Estimates, from a fitted model

ML-estimated thermionic work function [eV]
CaS2: 3.76
B6Fe: 5.21
ZrSn2Br12: 5.34
Er2NP2: 3.61
DyGa6: 4.02
Sr2.6Li0.4Mn2O7 (I4/mmm): 4.62